monoclinic Al2Si2O7 [C2/m] | ML-r²SCAN shifted to the HSE06 gap | ideal PCE at 0.5 μm absorber thickness (direct transitions only): 0.0 %
hexagonal AlV5Co3Ir [P-62m] | ML-r2SCAN | interband ε_2 at 1.25 eV: 43.3
trigonal Ni6Al2O9 [P-31m] | ML-r²SCAN+U | J_s: 0.002 T
tetragonal MgFeCo2C [P4/mmm] | ML-r2SCAN | logarithmic volume derivative of the magnetic moment: 1.40
rhombohedral LiNi2Al4 [R-3m] | ML-r2SCAN | lattice vibrational free energy at 50 K: 48.8 meV atom⁻¹
tetragonal LaMnCrCu3Re2 [I-42m] | ML-r2SCAN | modulus of the electron spin polarization P(E_F): 0.6 %
CrCo3Ge5 [Cm] | ML-r²SCAN+rVV10 | J_s: 0.003 T
orthorhombic Y4PtAl3 [Pmm2] | ML-r2SCAN | lowest plasmon frequency: 13.2 eV
tetragonal ordered Sr0.5Ca1.5Zn [P4mm] | ML-r2SCAN | interband ε_2 at 0.75 eV: 31.7
tetragonal ZnFe2S4 [I-4] | ML-r²SCAN+rVV10 | electron effective mass for density of states calculations: 2.8 m_e
tetragonal CrZrNO6 [P4_2nm] | ML-r²SCAN+U | lattice vibrational free energy at 298 K: 66 meV atom⁻¹
orthorhombic Sc5Al2Bi2 [Cmce] | ML-r2SCAN | Debye temperature (Θ_D): 303 K
monoclinic Zn2TaInO6 [P2_1/m] | ML-r²SCAN+U | C13: 127 GPa
tetragonal ZrTiCuIn [P4mm] | ML-r2SCAN | perceptual lightness L*: 75.3
SeNbIrCu [Pmmm] | ML-r2SCAN | C11: 184 GPa
hexagonal MoV [P6_3/mmc] | ML-r2SCAN | C33: 384 GPa